Values estimated by a neural network for real and hypothetical materials (not calculations).

Formula, Symmetry, Functional, Remark, Result
Pb2ZrRuO6, R3m, "ML-HSE06, of the electrons alone, at long wavelengths", -, refractive index anisotropy (Δn) 0.07
YAl3GaCoPd2, P-3m1, ML-DFT (r2SCAN), -, longitudinal elastic wave velocity (v_l) 5.4 km/s
Hf3SnZr3, C2/m, ML-DFT (r2SCAN), -, interband contribution to ε_2 at 2 eV 21
Ti9Se2(010) on a RuSi(100) substrate, -, ML-r²SCAN+rVV10, -, interfacial dipole -0.6 eV
LaY3Sc4O12, P63cm, ML-DFT (r2SCAN), -, ZPVE 63 meV atom⁻¹
Ni(001) bonded to VSi2(0001), -, ML-r²SCAN+rVV10, this method failed a lab check, work of adhesion (capped at twice the metal surface energy) 4.8 J m-2
Y2Sb3, Immm, ML-DFT (r2SCAN), -, net spin moment 0.00 μ_B/atom
K2CeI2Br4, C2/m, ML-r²SCAN+rVV10, -, cohesive energy E_c 3.4 eV atom⁻¹